Surrogate-model predictions for known or invented materials

* monoclinic ScAl7FeAs7P7Se3 (P21/c): ML-hybrid DFT (HSE06) estimated band gap 1.40 eV
* tetragonal BaSnF4: ML-G0W0 with spin-orbit coupling estimated band gap 5.83 eV
* RbK2GdF6 (Pbcm): ML-hybrid DFT (HSE06) estimated band gap 8.27 eV
* triclinic Sr6Ga2O11 (P1): ML-hybrid DFT (HSE06) estimated band gap 4.71 eV
* KTh2P3 (P63/mmc): ML-HSEsol estimated band gap 1.38 eV
* hexagonal BaAgScTe3 (P63/mmc): ML-hybrid DFT (HSE06) estimated band gap 0.93 eV
* monoclinic Ag2ZnGeS2Se2 (C2): ML-G0W0 with spin-orbit coupling estimated band gap 1.49 eV
* triclinic C24H22N4O6 (P-1): ML-hybrid DFT (HSE06) estimated band gap 3.11 eV